Machine-learning estimates, not calculations

According to ML-predicted r2SCAN, P atom at an interstitial site with charge +1 in SiC (4H) has an energy barrier for diffusion (excluding formation) of 1.76 eV.